Estimates for ideal, clean interfaces

Crystal	Method	Remark	Result
Pnma SrCaSn(001) on Pnma Sr2Sn(001)	surrogate r2SCAN+rVV10	-	interface separation energy 1.34 J/m2
ScRh3(100)/Cu3VSe4(100) junction	surrogate r2SCAN+rVV10	this method failed a lab check: work of separation	interface separation energy 2.08 J/m2
Fe2B(001)/RbNdSe2(0001) junction	surrogate r2SCAN+rVV10	this method failed a lab check: work of separation	interface separation energy 0.4 J/m2
NiS(10-11)/GdNbO4(010) junction	surrogate r2SCAN+rVV10	this method failed a lab check: work of separation	interface separation energy 0.59 J/m2
Im-3m Cr(111) on P21/c MoO2(100)	surrogate r2SCAN+rVV10	-	interface separation energy 3.08 J/m2
PbWO4(101) (scheelite type) covered by Au(111)	surrogate r2SCAN+rVV10	this method failed a lab check: a work of adhesion's change between two substrates	work of interfacial separation per unit area 0.56 J/m2
NiGe(111) (MnP type) covered by Mg(0001)	surrogate r2SCAN+rVV10	this method has passed no lab check, and failed one on pairs that react	work of interfacial separation per unit area 1.77 J/m2
ZnO(11-20)/Bi2GeO5(100) junction	surrogate r2SCAN+rVV10	-	interface separation energy 2.07 J/m2
Hf5Al3N(10-10)/hexagonal GaN(11-20) junction	surrogate r2SCAN+rVV10	this method failed a lab check: work of separation	interface separation energy 2.56 J/m2
TiC(100)/TiSi2(010) (Cmcm) junction	surrogate r2SCAN+rVV10	-	interface separation energy 3.01 J/m2
Fm-3m TiN(100) on Fm-3m HoS(100)	surrogate r2SCAN+rVV10	-	interface separation energy 1.21 J/m2
CuAu(101) on SnO2-ended BaSnO3(001) (cubic perovskite structure)	surrogate r2SCAN+rVV10	this method failed a lab check: a work of adhesion's change between two substrates	work of interfacial separation per unit area 1.42 J/m2
LaGaO3(010) (orthorhombic perovskite type) covered by La(001)	surrogate r2SCAN+rVV10	this method failed a lab check: a work of adhesion's change between two substrates	work of interfacial separation per unit area 3.55 J/m2
Rh(111)/HfH2(112) junction	surrogate r2SCAN+rVV10	-	interface separation energy 3.79 J/m2
Pt3Si(110)/Nb5Si3(101) junction	surrogate r2SCAN+rVV10	-	interface separation energy 4.4 J/m2
TaGe2(0001)/ScNi2(111) junction	surrogate r2SCAN+rVV10	-	interface separation energy 4.26 J/m2
ZrTe(10-10)/Ba3SnO(100) junction	surrogate r2SCAN+rVV10	-	interface separation energy 1.35 J/m2
P4/nmm InBi(001) on P42/n Hf3Ge(100)	surrogate r2SCAN+rVV10	-	interface separation energy 2.04 J/m2
NbAs(101)/LiAlGe(110) junction	surrogate r2SCAN+rVV10	this method failed a lab check: work of separation	interface separation energy 1.87 J/m2
P63/mmc Ta2GaC(0001) on Cmcm Y3Ge4(001)	surrogate r2SCAN+rVV10	-	interface separation energy 3.63 J/m2
NiSi2(111)/RbAgO(110) junction	surrogate r2SCAN+rVV10	this method failed a lab check: work of separation	interface separation energy 0.53 J/m2
Pd7Se4(110)/Ti2InN(0001) junction	surrogate r2SCAN+rVV10	-	interface separation energy 4.3 J/m2
ZnAs2(100)/BaO2(001) junction	surrogate r2SCAN+rVV10	-	interface separation energy 1.08 J/m2
Ca(111) on Ga-ended Ti2GaC(0001) (211 MAX structure)	surrogate r2SCAN+rVV10	this method has passed no lab check, and failed one on pairs that react	work of interfacial separation per unit area 2.01 J/m2